All values below are estimates from a machine-learned model of what the named method would give, not calculations or measurements. Some random noise has been added.

For the segregation energy (final minus initial energy as the dopant leaves the semiconductor interior for the best interface site) for the Mo interstitial at the SiGe(001) face beneath a layer of amorphous Al0.6Hf0.4O1.7 (remark: an idealized interface; a learned potential made the glass), the ML-r2SCAN value is about -0.4 eV.
Entry for EuSi2 on Si(110) with Sc at an interstitial site at the interface (remark: an idealized interface): ML-r2SCAN interface segregation energy (referenced to the dopant inside the semiconductor, negative if the best interface site attracts it) = about -3.5 eV.
The segregation energy per atom (most stable interface position minus a position inside the semiconductor) obtained with ML-r2SCAN for a single Bi atom replacing Si at the Si(110) face beneath a layer of Pt (remark: an idealized interface) is -1.8 eV.
Density functional theory with ML-r2SCAN puts the best-site segregation energy (interface minus semiconductor interior) for As substituting for Si at the interface of Si(001) with an overlayer of WGe2 (MoSi2 type) (remark: an idealized interface) at -0.35 eV.
For Se at a site normally held by Si placed at the WIr-on-SiGe(001) interface (remark: an idealized interface), the segregation energy (energy change on moving the dopant from inside the semiconductor to its most stable interface site) at the ML-r2SCAN level of theory is about -2.25 eV.
According to ML-r2SCAN, the bulk-to-interface segregation energy for a single As atom replacing Si at an interface site in the V3Ge/Si(110) stack (remark: an idealized interface) equals -0.89 eV.
